# Surrogate-model predictions for materials that may not exist (not simulated directly)

We ran ML-r²SCAN+rVV10 on a PtCuAgS₂(104̄) slab in P2₁/c (from the bulk band edges) and found that its E_vac − E_VBM is 5.42 eV.
We ran ML-r²SCAN+U on a NiSO₃(110) slab in Pnma (from the bulk band edges) and found that its E_vac − E_VBM is 7.35 eV.
When a Sc₂S₅(201̄) slab in C2/m (from the bulk band edges) is calculated with ML-r²SCAN+rVV10, the E_vac − E_VBM is 5.90 eV.
We ran ML-DFT-HSE06 on a Nb₃HfO₆(311̄) slab in C2/m (from the bulk band edges) and found that its E_vac − E_VBM is 4.17 eV.
When an AgLa₃O₅(112̄0) slab in R3m (from the bulk band edges) is calculated with ML-DFT-r2SCAN, the E_vac − E_VBM is 4.03 eV.
When a Mn₂Si₂AsP₃(210) slab in C2 (from the bulk band edges) is calculated with ML-DFT-HSE06, the E_vac − E_VBM is 5.72 eV.
We ran ML-DFT-r2SCAN on a SnBeO₃(011̄2) slab in R3̄ (from the bulk band edges) and found that its E_vac − E_VBM is 7.20 eV.
When a Gd₂CaO₄(100) slab in Pnma (from the bulk band edges) is calculated with ML-DFT-r2SCAN, the E_vac − E_VBM is 4.49 eV.
When a BeCdS₂(1̄12) slab in P1 (from the bulk band edges) is calculated with ML-DFT-r2SCAN, the E_vac − E_VBM is 6.38 eV.
We ran ML-DFT-HSE06 on a ScNbO₄(021) slab in Cmmm (from the bulk band edges) and found that its E_vac − E_VBM is 8.10 eV.
When a PtPd₂Cl₆(331) slab in Fm3̄m (from the bulk band edges) is calculated with ML-DFT-HSE06, the E_vac − E_VBM is 7.53 eV.
We ran ML-DFT-r2SCAN on a CoLa₃O₃N₂(100) slab in Pnma (from the bulk band edges) and found that its E_vac − E_VBM is 3.84 eV.